{"compound": "Sc₃CoC₄ on SiGe (110)", "method": "ML-r2SCAN with HSE06 band edges", "remark": "this method failed a lab check", "electron barrier [eV]": 0.6}
{"compound": "zirconium tritelluride on Ga₂AsP (001)", "method": "ML-r2SCAN with HSE06 band edges", "remark": "this method failed a lab check", "electron barrier [eV]": 1.1}
{"compound": "ErZn₁₂ on cadmium telluride (110)", "method": "ML-r2SCAN with HSE06 band edges", "remark": "this method failed a lab check; 4f levels left out", "electron barrier [eV]": 0.2}
{"compound": "titanium monoantimonide on zinc oxide (10-10)", "method": "ML-r2SCAN with HSE06 band edges", "remark": "this method failed a lab check", "electron barrier [eV]": -0.4}
{"compound": "Zr3Si2 on 6H-SiC(0001)", "method": "ML-r2SCAN with HSE06 band edges", "remark": "this method failed a lab check", "electron barrier [eV]": 0.7}
{"compound": "VZn3 on diamond(110)", "method": "ML-r2SCAN with HSE06 band edges", "remark": "this method failed a lab check", "electron barrier [eV]": 4.3}
{"compound": "Nb₆C₅ on β-Ga₂O₃ (100)", "method": "ML-r2SCAN with HSE06 band edges", "remark": "this method failed a lab check", "electron barrier [eV]": 0.2}
{"compound": "Zr₆FeAl₂ on Cd₂SeTe (001)", "method": "ML-r2SCAN with HSE06 band edges", "remark": "this method failed a lab check", "electron barrier [eV]": -0.1}